Surrogate-model predictions for real and hypothetical materials

ML-r2SCAN with HSE06 band edges predicts that a Cl_O center in monoclinic barium disilicate (remark: further charges may be stable) has a trap level E_t − E_v (0/+) of 4.97 eV. ML-r2SCAN+rVV10 with HSE06 band edges predicts that a Seᵢ center in Mg1 Ru1 Se4 (Pna2₁, No. 33) (remark: further charges may be stable) has a trap level E_t − E_v (0/+) of 0.47 eV. ML-HSE predicts that a S_Cd center in cadmium thioaluminate (Fd3̄m, No. 227) (remark: further charges may be stable) has a trap level E_t − E_v (0/+) of 0.92 eV. ML-HSE gives Cr on Ga's site in GaAlP2 (I-42d) (remark: further charges may be stable) a trap level E_t − E_v (0/+) of 0.36 eV. ML-HSE predicts that a F_O center in Al22 O40 Zn7 (P1, No. 1) (remark: further charges may be stable) has a trap level E_t − E_v (0/+) of 5.48 eV. ML-HSE gives a Seᵢ center in Ca1 Se2 Sr1 (P4/nmm, No. 129) (remark: further charges may be stable) a trap level E_t − E_v (0/+) of 0.28 eV. ML-DD-RSH-CAM gives a V_C center in C₉H₁₁BO₄ (P1̄, No. 2) (remark: further charges may be stable) a trap level E_t − E_v (0/+) of 1.11 eV. ML-r2SCAN with HSE06 band edges gives N on O's site in CsOH (Pnma) (remark: further charges may be stable) a trap level E_t − E_v (0/+) of 1.46 eV.